Estimates for ideal, clean interfaces

{"formula": "Co3O4(100) with a Sr4As2O(001) overlayer", "xc": "ML-predicted r2SCAN+rVV10", "work of interfacial separation [J m-2]": 2.63}
{"formula": "Sm(0001) with a ScGe(111) overlayer", "xc": "ML-predicted r2SCAN+rVV10", "work of interfacial separation [J m-2]": 2.17}
{"formula": "CaF2(111) with a NaI(100) overlayer", "xc": "ML-predicted r2SCAN+rVV10", "work of interfacial separation [J m-2]": 0.24}
{"formula": "HfSe2(0001) with a PdHg(101) overlayer", "xc": "ML-predicted r2SCAN+rVV10", "remark": "this method failed a lab check: work of separation", "work of interfacial separation [J m-2]": 0.54}
{"formula": "P6/mmm NbAu2(10-10) on P-3m1 CaMg2N2(0001)", "xc": "ML-predicted r2SCAN+rVV10", "remark": "this method failed a lab check: work of separation", "work of interfacial separation [J m-2]": 2.42}
{"formula": "Fe2B(101) with an AuSn(10-10) overlayer", "xc": "ML-predicted r2SCAN+rVV10", "work of interfacial separation [J m-2]": 2.37}
{"formula": "CaO2H2(0001) with a VRh3(111) overlayer", "xc": "ML-predicted r2SCAN+rVV10", "remark": "this method failed a lab check: work of separation", "work of interfacial separation [J m-2]": 0.75}
{"formula": "P63/mmc Mg(10-11) on Cmmm Ta5B6(010)", "xc": "ML-predicted r2SCAN+rVV10", "work of interfacial separation [J m-2]": 2.92}
{"formula": "Pm-3m PaIr3(110) on P63/mmc Co(10-10)", "xc": "ML-predicted r2SCAN+rVV10", "work of interfacial separation [J m-2]": 4.64}
{"formula": "trigonal La2O3(0001) with a cubic LaAlO3(110) overlayer", "xc": "ML-predicted r2SCAN+rVV10", "work of interfacial separation [J m-2]": 1.59}
{"formula": "ThRh3(111) with a Na(110) overlayer", "xc": "ML-predicted r2SCAN+rVV10", "work of interfacial separation [J m-2]": 1.4}
{"formula": "MgCN2(11-20) with a hexagonal Co(10-11) overlayer", "xc": "ML-predicted r2SCAN+rVV10", "remark": "this method failed a lab check: work of separation", "work of interfacial separation [J m-2]": 0.98}
{"formula": "NdCd(110) with a PtSn(10-11) overlayer", "xc": "ML-predicted r2SCAN+rVV10", "work of interfacial separation [J m-2]": 2.83}
{"formula": "P63/mmc Tc(10-10) on P-6m2 MoP(0001)", "xc": "ML-predicted r2SCAN+rVV10", "work of interfacial separation [J m-2]": 5.48}
{"formula": "film of Pb(001) on Mo-terminated MoB2(0001)", "xc": "ML-predicted r2SCAN+rVV10", "remark": "this method has passed no lab check, and failed one on pairs that react", "work of separation (WoS) [J m-2]": 2.36}
{"formula": "MoC(11-20) with a Hf5Si3(10-10) overlayer", "xc": "ML-predicted r2SCAN+rVV10", "work of interfacial separation [J m-2]": 4.33}
{"formula": "cubic PbTiO3(100) with a NdPt2(100) overlayer", "xc": "ML-predicted r2SCAN+rVV10", "remark": "this method failed a lab check: work of separation", "work of interfacial separation [J m-2]": 2.8}
{"formula": "NbP(103) with a RuO2(110) overlayer", "xc": "ML-predicted r2SCAN+rVV10", "work of interfacial separation [J m-2]": 1.8}
{"formula": "LaH2(111) with a Nb4O5(201) overlayer", "xc": "ML-predicted r2SCAN+rVV10", "work of interfacial separation [J m-2]": 2}
{"formula": "Pm-3m TiRe(100) on Fm-3m Rh(111)", "xc": "ML-predicted r2SCAN+rVV10", "work of interfacial separation [J m-2]": 5.48}
{"formula": "Ti3AlN(100) with an In(110) overlayer", "xc": "ML-predicted r2SCAN+rVV10", "work of interfacial separation [J m-2]": 1.95}
{"formula": "P6/mmm LaZn5(10-10) on P4mm PbTiO3(100)", "xc": "ML-predicted r2SCAN+rVV10", "remark": "this method failed a lab check: work of separation", "work of interfacial separation [J m-2]": 2.2}
{"formula": "Pnma Nb2C(100) on P4/mbm Ta3B2(100)", "xc": "ML-predicted r2SCAN+rVV10", "work of interfacial separation [J m-2]": 4.74}
{"formula": "Fm-3m K2SnCl6(111) on P3121 BaZnO2(10-10)", "xc": "ML-predicted r2SCAN+rVV10", "work of interfacial separation [J m-2]": 0.55}
{"formula": "cubic CdS(100) with a Rh(100) overlayer", "xc": "ML-predicted r2SCAN+rVV10", "remark": "this method failed a lab check: work of separation", "work of interfacial separation [J m-2]": 2.82}
{"formula": "TiSi2(010) [Cmcm] with a Pd3S(001) overlayer", "xc": "ML-predicted r2SCAN+rVV10", "work of interfacial separation [J m-2]": 3.4}
{"formula": "Al(111) with an YPt2(111) overlayer", "xc": "ML-predicted r2SCAN+rVV10", "work of interfacial separation [J m-2]": 3.91}
{"formula": "Rb2TeCl6(111) with a SbI3(0001) overlayer", "xc": "ML-predicted r2SCAN+rVV10", "work of interfacial separation [J m-2]": 0.22}
{"formula": "MgTi2O5(001) with a TaSb2(10-1) overlayer", "xc": "ML-predicted r2SCAN+rVV10", "remark": "this method failed a lab check: work of separation", "work of interfacial separation [J m-2]": 0.76}
{"formula": "GaBO3(10-11) with a Ta(110) overlayer", "xc": "ML-predicted r2SCAN+rVV10", "remark": "this method failed a lab check: work of separation", "work of interfacial separation [J m-2]": 2.37}
{"formula": "bcc W(111) with an Ir(111) overlayer", "xc": "ML-predicted r2SCAN+rVV10", "work of interfacial separation [J m-2]": 5.79}
{"formula": "NbB(111) with a Cu6Sn5(001) overlayer", "xc": "ML-predicted r2SCAN+rVV10", "work of interfacial separation [J m-2]": 3.06}